R-3m YOF(0001) on Pca21 HfO2(100) by ML-r²SCAN+rVV10 with HSE06 band edges => valence band lineup (YOF measured from HfO2) 0.3 eV
Ti3BeTlPd [P3m1, #156], (01-11) surface plane by ML-r2SCAN meta-GGA => work function 4.0 eV